# Approximate values from a learned model for possibly hypothetical materials (not first-principles results)

B48N43H9 glass (ρ = 1.821 g/cm³) | ML-r2SCAN (remark: a learned potential made the glass) | static dielectric constant 5.16
CaMgIn [Pmma] | ML-r2SCAN | shear modulus 25.9 GPa
Ta5Ru6Sb [Immm] | ML-r2SCAN | formation energy -0.33 eV per atom
Ba2Cu2USe5 [C2/m] | ML-r2SCAN | mean electron effective mass 5.2 electron masses
SrMnGa2B2S8 [P-4] | ML-r2SCAN+rVV10 | shear modulus 29.5 GPa
Rh6IrGe [P4/mmm], (100) surface | ML-r2SCAN | work function 4.76 eV
magnesium indium oxide [Pnma], interstitial magnesium, defect formation energy minimized over growth conditions | ML-r2SCAN with HSE06 band edges (remark: further charges may be stable) | formation energy with Fermi level in mid gap 0.02 eV
nickel tungstate [P21/c], neutral oxygen-site vacancy, μ_O at the O-rich limit | ML-r2SCAN+U | formation energy 4.66 eV
amorphous Ge28Sb19Se53 | ML-r2SCAN+rVV10 (remark: a learned potential made the glass) | density 4.92 g/cm³
Sr2(OH)2BrCl [Cm] | ML-r2SCAN | mean electron effective mass 0.41 electron masses
Cs2K2B10O17 [C2/c] | ML-r2SCAN | hole mass 11.7 m_e
NaSrCe3Zn15S22 [Cmc21], at 300 K | ML-r2SCAN+rVV10 | isotopically pure lattice thermal conductivity 2.59 W/(m K)
Ca3SiO [I41/a], at 300 K | ML-r2SCAN | isotopically pure lattice thermal conductivity 2.67 W/(m K)
Sr6La4NO [I41/a] | ML-r2SCAN+rVV10 | predicted band gap 0.00 eV
C17H11Ag2NO2 [P-1] | ML-r2SCAN+rVV10 | formation energy -0.02 eV per atom
(Ga2O3)0.351(ZnO)0.649 glass | ML-r2SCAN (remark: a learned potential made the glass) | static dielectric constant 11.9
TiPtRe2 [P4/mmm] | ML-r2SCAN | bulk modulus 297 GPa
MgGaSO4 [Imma] | ML-r2SCAN+U (remark: without LO-TO splitting) | highest zone-center phonon frequency 902 cm⁻¹
MgSiF6·6H2O [P21/c] | ML-r2SCAN+rVV10 | bulk modulus 26.5 GPa
cubic YPt3 (100)/rhombohedral RbNdSe2 (10-14) interface | ML-r2SCAN+rVV10 with HSE06 band edges (remark: this method failed a lab check; 4f levels left out) | electron barrier 0.91 eV
magnesium metavanadate [C2/m], dysprosium dopant on a magnesium site | ML-HSE06 (remark: further charges may be stable; 4f levels left out) | transition level above valence band (+1/0) 3.06 eV
Ag2PtS3 [C2/m], platinum–sulfur anti-site defect pair, charge: 0 | ML-r2SCAN | energy to exchange two nearby atoms 2.45 eV
europium(II) molybdate [I41/a] | ML-PBEsol+U | electronic permittivity 5.85
HfZr2AlCr2C3 [P63/mmc], neutral carbon-site vacancy, μ_C at the C-rich limit | ML-r2SCAN | formation energy 2.17 eV
amorphous Si85La15 oxynitride with 18% N | ML-r2SCAN (remark: a learned potential made the glass) | formation energy -2.64 eV/atom
Ni (111) bonded to LiYF4 (112) | ML-r2SCAN+rVV10 with HSE06 band edges | electron barrier 4.21 eV
Ti80Nb6N14 glass | ML-r2SCAN (remark: a learned potential made the glass) | formation energy -0.39 eV/atom
crystalline Ga3Ir on amorphous Al2O3 | ML-r2SCAN (remark: a learned potential made the glass; this method failed a lab check) | effective work function 4.01 eV
EuTiO3Br [C2/m] | ML-r2SCAN and HSE06 | static dielectric constant 23.0
LiBeP [P4/nmm], vanadium dopant on a lithium site | ML-r2SCAN with HSE06 band edges (remark: further charges may be stable) | transition level above valence band (+1/0) 1.15 eV
InBrF2 [Imma] | ML-HSE06 | predicted band gap 2.99 eV
KAl(SO4)2 [C2/m] | ML-HSE06 | electronic permittivity 2.30